Predictions of a model fitted to DFT for materials that may not exist (not calculations):

Calculations on the (001) surface of GaAlBi2 in P-4m2 with ML-r2SCAN yield a surface energy per unit area of 0.5 J m-2.
Calculations on HfBe$_2$C$_2$(0001) in R$\bar{3}$m with ML-r2SCAN yield a WF of 3.7 eV.